Surrogate-model predictions

1. Al4CO4 (010) on NiF2 (101): ML-r2SCAN+rVV10 W_sep 1.52 J/m^2
2. Sr3Ti2O7 (001) on cubic PbTiO3 (110): ML-r2SCAN+rVV10 W_sep 1.01 J/m^2
3. InTe (111) on BeSe (110): ML-r2SCAN+rVV10 (remark: this method failed a lab check: work of separation) W_sep 0.36 J/m^2
4. ZnGeO3 (0001) on Ge2Sb2Te5 (0001): ML-r2SCAN+rVV10 W_sep 0.44 J/m^2
5. Pt (001)/SiC (10−10) (4H type) interface: ML-r2SCAN+rVV10 (remark: this method failed its lab check) W_sep 3.99 J/m^2
6. Sn (101) on ThSe2 (101): ML-r2SCAN+rVV10 (remark: this method failed a lab check: work of separation) W_sep 0.41 J/m^2
7. Bi2Ru2O7 (111) on IrGe4 (0001): ML-r2SCAN+rVV10 W_sep 2.13 J/m^2
8. P21/c SrNb2O6(010) on Fm-3m KBr(110): ML-r2SCAN+rVV10 W_sep 0.54 J/m^2
9. Ni (111)/C (110) (diamond type) interface: ML-r2SCAN+rVV10 (remark: this method failed its lab check) W_sep 4.65 J/m^2
10. TaTe2 (20-1) on PdTe2 (0001): ML-r2SCAN+rVV10 W_sep 0.39 J/m^2
11. ThN (100) on Ni2Si (001): ML-r2SCAN+rVV10 W_sep 3.29 J/m^2
12. ScAl3 (100) on cubic C (100): ML-r2SCAN+rVV10 (remark: this method failed a lab check: work of separation) W_sep 4.85 J/m^2